Properties predicted by machine learning for real and hypothetical materials

When a monoclinic NbAs2(10-1)/D0a Cu3Al(100) junction is calculated with ML-r²SCAN+rVV10, the shortest interfacial contact distance is 2.32 Å.
We ran ML-r²SCAN+rVV10 on a hexagonal ScB2(10-11)/t-ZrO2(001) junction and found that its shortest interfacial contact distance is 1.48 Å.